Q: What does ML-r²SCAN+rVV10 give for C3H20Br2N2O5Pt (P-1)?
A: The CBM effective mass is 3.7 m_0.

Q: What does ML-r²SCAN+U give for Cs2NaTi3F12 (R-3m)?
A: The CBM effective mass is 15.2 m_0.